# Estimates from a network trained on simulations for possibly hypothetical materials

At the ML-DFT (r2SCAN) level, Sn in contact with ZnSe (110) shows an interface energy of 0.5 J/m².